Estimated by a model fitted to DFT

Q: What does ML-predicted r2SCAN+rVV10 give for Fm-3m Pb(100) on Pnma Ir3Si4(100)?
A: The work of separation is 1.69 J/m^2.

Task: estimate the ML-predicted r2SCAN+rVV10 result for B1 KI (100) on cubic Sc<sub>2</sub>O<sub>3</sub> (100).
Answer: work of separation 0.73 J/m^2

Q: What does ML-predicted r2SCAN+rVV10 give for orthorhombic Ti<sub>9</sub>Se<sub>2</sub> (010) on cubic Rb<sub>2</sub>O (100) (remark: this method failed a lab check: work of separation)?
A: The work of separation is 0.4 J/m^2.

Task: estimate the ML-predicted r2SCAN+rVV10 result for cubic Ge (100) on cubic SrZrO<sub>3</sub> (100).
Answer: work of separation 1.79 J/m^2

Q: What does ML-predicted r2SCAN+rVV10 give for hexagonal Pt<sub>2</sub>B (10-10) on trigonal CaI<sub>2</sub> (0001) (remark: this method failed a lab check: work of separation)?
A: The work of separation is 0.3 J/m^2.

Task: estimate the ML-predicted r2SCAN+rVV10 result for cubic Mo<sub>3</sub>Ge (111) on cubic CoGa (110).
Answer: work of separation 3.68 J/m^2

Task: estimate the ML-predicted r2SCAN+rVV10 result for Fd-3m YRh2(100) on Pm-3m ThTe(110).
Answer: work of separation 3.03 J/m^2

Task: estimate the ML-predicted r2SCAN+rVV10 result for tetragonal NbP (001) on TiO<sub>2</sub> (100) [P4<sub>2</sub>/mnm] (remark: this method failed a lab check: work of separation).
Answer: work of separation 2.22 J/m^2

Q: What does ML-predicted r2SCAN+rVV10 give for tetragonal V<sub>8</sub>N (110) on tetragonal Mn<sub>2</sub>Au (001)?
A: The work of separation is 4.02 J/m^2.

Q: What does ML-predicted r2SCAN+rVV10 give for MAX-phase Ti<sub>2</sub>AlN (0001) on cubic SrS (100) (remark: this method failed a lab check: work of separation)?
A: The work of separation is 1.28 J/m^2.

Q: What does ML-predicted r2SCAN+rVV10 give for Pm-3m ScPd3(100) on F-43m SiGe(110) (remark: this method failed a lab check: work of separation)?
A: The work of separation is 3.38 J/m^2.

Q: What does ML-predicted r2SCAN+rVV10 give for L12 CuAu<sub>3</sub> (110) on trirutile Bi<sub>2</sub>MgO<sub>6</sub> (110) (remark: this method failed a lab check: work of separation)?
A: The work of separation is 1.99 J/m^2.

Task: estimate the ML-predicted r2SCAN+rVV10 result for hexagonal Tc (10-10) on cubic ZnS (100) (remark: this method failed a lab check: work of separation).
Answer: work of separation 2.5 J/m^2

Task: estimate the ML-predicted r2SCAN+rVV10 result for Fm-3m YSe(100) on P6/mmm TaB2(0001).
Answer: work of separation 2.68 J/m^2

Q: What does ML-predicted r2SCAN+rVV10 give for cubic Fe<sub>3</sub>O<sub>4</sub> (111) on hexagonal Pt<sub>2</sub>B (0001)?
A: The work of separation is 3.21 J/m^2.

Q: What does ML-predicted r2SCAN+rVV10 give for F-43m GaN(111)A on P-3m1 CaMg2As2(0001)?
A: The work of separation is 1.89 J/m^2.

Task: estimate the ML-predicted r2SCAN+rVV10 result for I41/amd ThSiO4(100) on P21/m V2O5(001).
Answer: work of separation 0.69 J/m^2

Q: What does ML-predicted r2SCAN+rVV10 give for cubic ScPt (111) on InSe (0001) [P-6m2] (remark: this method failed a lab check: work of separation)?
A: The work of separation is 0.94 J/m^2.

Q: What does ML-predicted r2SCAN+rVV10 give for WC-type MoP (0001) on tetragonal PbClF (001) (remark: this method failed a lab check: work of separation)?
A: The work of separation is 1.31 J/m^2.

Q: What does ML-predicted r2SCAN+rVV10 give for cubic Mo<sub>3</sub>Si (111) on hexagonal GaS (0001) (remark: this method failed a lab check: work of separation)?
A: The work of separation is 1.26 J/m^2.

Task: estimate the ML-predicted r2SCAN+rVV10 result for Au(001) on Sr-ended SrVO3(001) (cubic perovskite structure) (remark: this method has passed no lab check, and failed one on pairs that react).
Answer: work of separation 1.26 J/m^2

Task: estimate the ML-predicted r2SCAN+rVV10 result for Pm-3m BaNbO3(100) on Pm-3m HoMg(100).
Answer: work of separation 2.8 J/m^2

Task: estimate the ML-predicted r2SCAN+rVV10 result for trigonal Ti<sub>2</sub>O (0001) on cubic CoAl (110).
Answer: work of separation 4.77 J/m^2

Q: What does ML-predicted r2SCAN+rVV10 give for cubic PmPo (100) on rhombohedral LaAlO<sub>3</sub> (10-14) (remark: this method failed a lab check: work of separation)?
A: The work of separation is 1.28 J/m^2.

Q: What does ML-predicted r2SCAN+rVV10 give for orthorhombic GeSe (100) on trigonal Li<sub>2</sub>ZrF<sub>6</sub> (10-10)?
A: The work of separation is 0.26 J/m^2.

Task: estimate the ML-predicted r2SCAN+rVV10 result for I41/amd WB(001) on I41/amd HfSiO4(100) (remark: this method failed a lab check: work of separation).
Answer: work of separation 1.19 J/m^2

Task: estimate the ML-predicted r2SCAN+rVV10 result for orthorhombic Sr<sub>2</sub>PdO<sub>3</sub> (001) on orthorhombic Ag<sub>2</sub>O<sub>3</sub> (110).
Answer: work of separation 2.16 J/m^2

Q: What does ML-predicted r2SCAN+rVV10 give for tetragonal WSi<sub>2</sub> (001) on cubic Pd<sub>3</sub>Sn (100)?
A: The work of separation is 4.32 J/m^2.

Task: estimate the ML-predicted r2SCAN+rVV10 result for Pm-3m CoAl(100) on Fm-3m K2SnCl6(100) (remark: this method failed a lab check: work of separation).
Answer: work of separation 0.57 J/m^2

Q: What does ML-predicted r2SCAN+rVV10 give for vacancy-ordered double perovskite Cs<sub>2</sub>ZrCl<sub>6</sub> (110) on cubic LuNiSb (110)?
A: The work of separation is 0.82 J/m^2.

Q: What does ML-predicted r2SCAN+rVV10 give for tetragonal BaNb<sub>4</sub>O<sub>6</sub> (001) on hexagonal YGa<sub>2</sub> (10-11)?
A: The work of separation is 1.5 J/m^2.

Q: What does ML-predicted r2SCAN+rVV10 give for Ir(001) on CoSi2(111) (fluorite structure) (remark: this method has passed no lab check, and failed one on pairs that react)?
A: The work of separation is 4.92 J/m^2.